Values estimated by a neural network for known or invented materials

HgIn(11-20) (R-3m) contact on Ge3N4(10-10) (P31c) | ML-r²SCAN+rVV10 with HSE06 band edges (remark: this method failed a lab check) | electron Schottky barrier: 2.06 eV
TiC(100) (Fm-3m) contact on CaIr2P2(0001) (P3221) | ML-r²SCAN+rVV10 with HSE06 band edges (remark: this method failed a lab check) | electron Schottky barrier: 0.39 eV
P63/mmc Os(0001) on P63cm YInO3(10-10) | ML-r²SCAN+rVV10 with HSE06 band edges (remark: this method failed a lab check) | electron Schottky barrier: 0.68 eV
Cmcm Fe3Al2Si4(001) on P-3m1 TiS2(0001) | ML-r²SCAN+rVV10 with HSE06 band edges (remark: this method failed a lab check) | electron Schottky barrier: 0.26 eV
Cr(100) (Im-3m) contact on GeO2(01-11) (P3121), lattice match 2 | ML-r²SCAN+rVV10 with HSE06 band edges (remark: this method failed a lab check) | electron Schottky barrier: 0.66 eV
Pm-3m MgPd(110) on P63/mmc BaNiO3(11-20) | ML-r²SCAN+rVV10 with HSE06 band edges (remark: this method failed a lab check) | electron Schottky barrier: 0.43 eV
P42/mnm IrO2(110) on P-6m2 GaSe(0001), fit 2 | ML-r²SCAN+rVV10 with HSE06 band edges (remark: this method failed a lab check) | electron Schottky barrier: 1.64 eV
TaN(100) (Fm-3m) contact on BaSnF6(10-10) (R-3) | ML-r²SCAN+rVV10 with HSE06 band edges (remark: this method failed a lab check) | electron Schottky barrier: 0.80 eV
Pd(110) (Fm-3m) contact on SrO(100) (Fm-3m) | ML-r²SCAN+rVV10 with HSE06 band edges (remark: this method failed a lab check) | electron Schottky barrier: 2.40 eV
TaB2(0001) (P6/mmm) contact on AlGaN2(100) (Pmc21) [wurtzite (11-20)] | ML-r²SCAN+rVV10 with HSE06 band edges (remark: this method failed a lab check) | electron Schottky barrier: 1.43 eV
ZrSi2(001) (Cmcm) contact on CuAlO2(10-10) (P63/mmc) | ML-r²SCAN+rVV10 with HSE06 band edges (remark: this method failed a lab check) | electron Schottky barrier: 1.31 eV
Ru(0001) (P63/mmc) contact on Na3P(0001) (P63/mmc) | ML-r²SCAN+rVV10 with HSE06 band edges (remark: this method failed a lab check) | electron Schottky barrier: -0.36 eV
Fm-3m TiN(100) on P4/nmm WO3(001) | ML-r²SCAN+rVV10 with HSE06 band edges (remark: this method failed a lab check) | electron Schottky barrier: -0.75 eV
I4/mcm Ta2Ni(101) on C2/c CaGa4O7(110) | ML-r²SCAN+rVV10 with HSE06 band edges (remark: this method failed a lab check) | electron Schottky barrier: 0.34 eV
PdCoO2(01-12) (R-3m) contact on SrTiO3(110) (Pm-3m) | ML-r²SCAN+rVV10 with HSE06 band edges (remark: this method failed a lab check) | electron Schottky barrier: 0.39 eV
VIr3(100) (Pm-3m) contact on AgYTe2(001) (P-421m) | ML-r²SCAN+rVV10 with HSE06 band edges (remark: this method failed a lab check) | electron Schottky barrier: 0.52 eV
Ta(111) (Im-3m) contact on AlGaAs2(112) (P-4m2) [zincblende (110)] | ML-r²SCAN+rVV10 with HSE06 band edges (remark: this method failed a lab check) | electron Schottky barrier: 0.86 eV
LuRh2(110) (Fd-3m) contact on AlP(110) (F-43m) | ML-r²SCAN+rVV10 with HSE06 band edges (remark: this method failed a lab check) | electron Schottky barrier: 0.77 eV
I4/mmm Hf3Te2(001) on P63/mmc InSe(0001) | ML-r²SCAN+rVV10 with HSE06 band edges (remark: this method failed a lab check) | electron Schottky barrier: -0.18 eV
MoP(0001) (P-6m2) contact on ZnGeN2(100) (Pna21) | ML-r²SCAN+rVV10 with HSE06 band edges (remark: this method failed a lab check) | electron Schottky barrier: 1.07 eV
Rh(100) (Fm-3m) contact on GeSb2Te4(0001) (R-3m) | ML-r²SCAN+rVV10 with HSE06 band edges (remark: this method failed a lab check) | electron Schottky barrier: 0.08 eV
Pm-3m LaPb3(110) on F-43m ZnSe(110), fit 2 | ML-r²SCAN+rVV10 with HSE06 band edges (remark: this method failed a lab check) | electron Schottky barrier: 0.73 eV
Pd3Te2(110) (Cmcm) contact on K2O(111) (Fm-3m) | ML-r²SCAN+rVV10 with HSE06 band edges (remark: this method failed a lab check) | electron Schottky barrier: 2.39 eV
TaSi2(0001) (P6422) contact on HgF2(111) (Fm-3m) | ML-r²SCAN+rVV10 with HSE06 band edges (remark: this method failed a lab check) | electron Schottky barrier: -0.16 eV